Throughout this document, values are a machine-learned model's estimates of what the named functional would produce, not calculations or measurements. Some random noise has been added.

If you need the sequential binding energy (energy with which the preformed neutral cluster holds one further neutral interstitial) for interstitial scandium trapped by a single C3V defect in Si, ML-estimated HSE gives 6.38 eV.
Note that the ML-estimated r²SCAN dopant segregation energy (positive if the dopant prefers the semiconductor interior to every interface site) for the indium-on-Si substitution at the plane of contact between FeB₄ and Si(110) (remark: an idealized interface) is about -1.1 eV.
Turning to the (Ag_Ge–W_Ge) defect complex in zinc-blende GeSi (long-range-ordered alloy), the ML-estimated HSE binding energy (> 0 is attractive) for neutral defects amounts to 0.56 eV.
If ML-estimated r²SCAN+rVV10 is used for an interface holding 3.8 atoms/nm² of boron between Na(110) and B-terminated ZrB₂(0001) (remark: this method has passed no lab check, and failed one on pairs that react), the resulting relaxed film-substrate work of separation is about 1.7 J m⁻².
Density functional theory with ML-estimated r²SCAN puts the bulk-to-interface segregation energy for one chromium atom in an interstitial position at the plane of contact between Os (hcp) and Ge(111) (remark: an idealized interface) at -3.53 eV.
We report the ML-estimated r²SCAN+rVV10 relaxed work of separation for B-terminated TiB₂(0001) coated with Ir(111), with an amount of nitrogen equivalent to 0.56 ML at the boundary (remark: this method has passed no lab check, and failed one on pairs that react) as 1.9 J m⁻².
The energy of segregation (dopant at the optimal interface site minus dopant in the semiconductor) for a single copper interstitial placed at the Mg-on-Si(110) interface (remark: an idealized interface), according to ML-estimated r²SCAN, is -1.6 eV.
The ML-estimated r²SCAN data give the relaxed work of adhesion for Ni(111) in contact with LaInO₃(100) across an interface containing an amount of silicon equivalent to 0.35 ML (remark: not checked against measurements) as 1.5 J m⁻².
